Compound, Symmetry, Case, Theory, Remark, Result
Sb2S3, P63mc, (0001) surface, ML-r2SCAN+rVV10, -, surface energy σ 0.15 J m-2
MgMnTc2(331) surface, "Fm-3m, No. 225", -, ML-r2SCAN+rVV10, -, E_vac − EF 4.19 eV
Lu5O24Sc11, "P31m, No. 157", -, ML-DFT-r2SCAN, -, predicted E_gap 3.98 eV
glassy S0.61Ga0.26Ge0.13, -, -, ML-r2SCAN+rVV10, a learned potential made the glass, formation energy per atom -0.53 eV per atom
Al2AuCdCu3Pd2, "P-4m2, No. 115", -, ML-DFT-r2SCAN, -, ωp 7.20 eV
Pt2Si(100) [I4/mmm]/CaO(100) [Fm-3m], -, -, ML-r2SCAN+rVV10 with HSE06 band edges, this method failed a lab check, n-type Schottky barrier height 2.81 eV
Co4Fe, "I4/m, No. 87", -, ML-DFT-PBEsol, -, intrinsic resistivity at 300 K 2.72 micro-ohm cm
Au2Co2Y5, "P-1, No. 2", -, ML-DFT-r2SCAN, -, bulk modulus K 67 GPa
BeSb2Si2(102) surface, "I-4, No. 82", -, ML-RPBE, -, RPBE-calculated oxygen adsorption energy ΔE_O* -0.91 eV
CuGeK3Si3, "Pmn21, No. 31", "neutral Cu vacancy, Cu-rich regime", ML-DFT-r2SCAN, -, defect formation energy 1.26 eV
AuClCs2, "Cmcm, No. 63", -, ML-r2SCAN+rVV10, -, E_form -1.31 eV per atom
Au(110) [Fm-3m]/BaTiO3(100) [P4mm], -, -, ML-r2SCAN+rVV10 with HSE06 band edges, this method failed a lab check, n-type Schottky barrier height 0.31 eV
Ir2Mg3Y4(10-1) surface, "P2/m, No. 10", -, ML-DFT-r2SCAN, -, E_vac − EF 3.14 eV
SnCPH3Se3 homobilayer, -, -, ML-r2SCAN+rVV10, this method failed a lab check, separation work 0.245 J m-2
GeHf2Si, "Amm2, No. 38", "germanium–silicon anti-site defect pair, charge: 0", ML-DFT-r2SCAN, -, swap energy ΔE_swap for two nearby atoms 0.01 eV
O7Sb4, "P-1, No. 2", -, ML-DFT-HSE06, -, predicted E_gap 3.38 eV
GaNd3O(100) surface, "Pm-3m, No. 221", -, ML-RPBE, -, RPBE-calculated nitrogen adsorption energy ΔE_N* -1.68 eV
crystalline Zr3WN4/Al2O3, -, -, ML-DFT-r2SCAN, a learned potential made the glass, work of separation with slabs frozen at the interface geometry 1.18 J m-2
OsSr/HfSiO4, -, -, ML-DFT-r2SCAN, a learned potential made the glass, work of separation with slabs frozen at the interface geometry 2.06 J m-2
amorphous Si65La26Y9 oxide, -, -, ML-DFT-HSE06, a learned potential made the glass, predicted bandgap energy with band tails included 5.82 eV
KPt2Se3, "R-3m, No. 166", -, ML-DFT-r2SCAN, -, "isotropic average of the lattice thermal conductivity tensor at 300 K without isotopic disorder (phonon Boltzmann equation, r2SCAN meta-GGA) 3.18 W/(m·K)"
Hf4O14S3Y, "Fd-3m, No. 227", -, "ML-r2SCAN, without spin-orbit coupling, averaged at 300 K, over all directions", -, average effective mass of holes 5.4 mₑ
TiSi2 deposited on ZnO(0001), -, -, ML-DFT-r2SCAN, -, interfacial energy -1.66 J m-2
Cs3Cu2NaSTe2, "Cmcm, No. 63", temperature: 300, ML-DFT-r2SCAN, -, "isotropic average of the lattice thermal conductivity tensor at 300 K without isotopic disorder (phonon Boltzmann equation, r2SCAN meta-GGA) 0.50 W/(m·K)"